Estimated by a model fitted to DFT

formula & space group & system & theory & migration barrier [eV] \\
\hline
zirconium nitride ZrN & Fm$\bar{3}$m, No. 225 & $\mathrm{V_{N}}$-mediated $\mathrm{Cr_{N}}$ diffusion, rock-salt & ML-predicted r2SCAN & 3.77 \\
ZrO2 & P21/c & As migration by the interstitial mechanism, monoclinic, charge +3 & ML-predicted HSE06 & 2.99 \\
GeO$_2$ & P4$_2$/mnm, No. 136 & interstitial beryllium ($\mathrm{Be_{i}}$) diffusion, rutile, 2+ charge state & estimated r2SCAN & 0.66 \\
Ga2O3 & C2/m & He migration by the interstitial mechanism, β-phase, charge 0 & estimated r2SCAN & 0.52 \\
SiC & F$\bar{4}$3m, No. 216 & $\mathrm{V_{Si}}$-mediated $\mathrm{La_{Si}}$ diffusion, 3C, 3+ charge state & ML-predicted HSE06 & 5.83 \\
InGaZnO4 & P2/m & Ta migration by the interstitial mechanism, ordered crystalline, charge +1 & ML-predicted r2SCAN & 1.01 \\
zinc sulfide ZnS & F$\bar{4}$3m, No. 216 & interstitial zirconium ($\mathrm{Zr_{i}}$) diffusion, zinc-blende, 2+ charge state & ML-r2SCAN & 1.18 \\
TaN & P-6m2 & Mg migration by the vacancy mechanism, WC-type, on N's site, paired with a vacancy of N & ML-r2SCAN & 4.43 \\